This document contains no calculations or measurements, only machine-learned estimates of what each named method would give. Some random noise has been added.

ML-predicted HSE06 puts the binding energy for one S atom adsorbed on the sheet immediately neighbouring an extra Hf atom on the monolayer in monolayer molybdenum ditelluride (remark: all defects neutral) at 1.18 eV.
Turning to a complex of a Na interstitial defect and a Si vacancy in tetragonal HfSiO4 (I4_1/amd, no. 141), the ML-predicted HSE06 binding energy (positive if they attract) (between neutral defects) amounts to 6.4 eV.
We report the ML-predicted HSE06 E_bind (isolated defects minus complex) for neutral defects for the Ag-Br pair (Ag_i–Br_N) in h-BN as about 2.0 eV.
Turning to a Li–Ni defect pair (Li_Ti–Ni_Sr) in tetragonal SrTiO3, the ML-predicted HSE06 E_b (neutral defects, isolated defects minus complex) amounts to 2.5 eV.
ML-predicted HSE06 neutral-pair binding energy (positive when the pair is more stable than its separate neutral parts) for an extra Au atom on the monolayer and a single Cu adatom side by side in monolayer molybdenum disulfide: 2.3 eV.
Within ML-predicted HSE06, the association energy (energy cost of separating the pair) for neutral defects for an Au atom occupying a Zr lattice site adjacent to an Y atom occupying a Zr lattice site in monoclinic ordered Hf0.5Zr0.5O2 (No. 7, atomically ordered alloy) comes to 0.3 eV.
The binding energy (positive if they attract) (between neutral defects) obtained with ML-predicted HSE06 for the Zrᵢ–Coᵢ pair in bixbyite indium oxide (No. 206) is 0.47 eV.
Question: For O-site Te complexed with an interstitial Ag atom in tetragonal HfSiO$_4$ (I4$_1$/amd), what is the binding energy for neutral defects (positive = bound) in ML-predicted HSE06? Answer: about 0.45 eV.
In this work, the pair binding energy (neutral pair from neutral constituents, energy released on pairing) for Ba on Sn's site next to Ge on Sn's site in alpha-SnO (P4/nmm) at the ML-predicted HSE06 level is about 0.0 eV.
The ML-predicted HSE06 number for the E_b (> 0 is attractive) for neutral defects of Ge on Zr's site next to Hf on Zr's site in monoclinic ZrO2 (P21/c) is about 0.0 eV.
For a system consisting of C on Te's site next to F on Te's site in ZnTe (F-43m), the ML-predicted HSE06 binding energy of the complex (> 0 is attractive) for neutral defects is 1.6 eV.
Modelling a pair made of an interstitial Nb atom and an interstitial H atom in m-hafnium(IV) oxide with ML-predicted HSE06, one finds that the binding energy of the complex (positive means attraction) for neutral defects is 1.4 eV.
The ML-predicted HSE06 value of the binding energy (neutral defects, positive means attraction) for vanadium on Hf's site next to interstitial Co in HfO2 (Pca21) is 2.4 eV.
The ML-predicted HSE06 functional places the binding energy of the complex for neutral defects (positive means attraction) for the Scᵢ-Zrᵢ associate in wurtzite GaN at 0.55 eV.
For reference, the ML-predicted HSE06 E<sub>bind</sub> (neutral pair from neutral constituents, energy cost of separating the pair) for S on O's site next to interstitial Pd in β-Ga2O3 (C2/m) is 0.2 eV.
Within ML-predicted HSE06, the pairing energy (positive means attraction) for neutral pair from neutral constituents for a S atom occupying an O lattice site next to a Zr interstitial in zircon (ZrSiO4) comes to about 0.6 eV.
ML-predicted HSE06 predicts the E$_{bind}$ (neutral defects, positive = bound) for interstitial C next to interstitial Ta in BN (F-43m) to be 3.5 eV.
At the ML-predicted HSE06 level, the neutral-state binding energy for the F_Se substitutional defect directly beside one Si atom in place of a host W atom in monolayer tungsten diselenide is about 2.7 eV.
